Estimates, from a fitted model

Columns: ML-estimated thermal conductivity [W m⁻¹ K⁻¹]; ML-estimated enthalpy of formation from the elements [eV/atom]
GaSe3Tl3: 0.379 -0.49
Sc0.04Al0.96N: 27.1 -1.65
NiAs5HO14: 4.06 -1.38
Gd4SiSn3Au2O17: 2.12 -2.52
NdSbO4 (Fm-3m, no. 225): 5.4 -2.66
TbTePd: 7.2 -1.19
GdNaTe2: 1.42 -1.50
GaBr2: 2.10 -1.05
KPS2: 1.75 -0.79
In2AlTe3 (C2/m): 1.05 -0.44
Ba0.7Tl0.3Se2: 0.65 -1.19
BaMg0.5Zn1.5P2: 1.88 -0.87
Zn3EuAs3: 2.23 -0.64
Na2CaH2W2O9: 1.62 -2.22
B0.1Bi0.9ClO: 0.83 -1.40
MoH4NCl6: 1.23 -0.74
Ag2RbI3: 0.164 -0.78
Si0.9Sb0.1: 14.2 0.00
MgP2Ge: 21.5 -0.41
CrFeO2: 6.5 -1.81
Y0.582Mn0.388Fe0.02Mg0.005CO3: 4.36 -2.38
Li1.02Mn0.2S0.8O2: 2.16 -1.89
Zr3Al4Rh3: 10.1 -0.88
Mn0.99Ca0.01As2O6: 7.5 -1.66